| formula | symmetry | case | method | remark | formation energy with Fermi level at valence band top (charge 0) [eV] |
|---|---|---|---|---|---|
| BaCaZn4N4 | R3m | Ca on Zn's site, in the growth that favours it most | ML-r2SCAN with HSE06 band edges | further charges may be stable | 1.19 |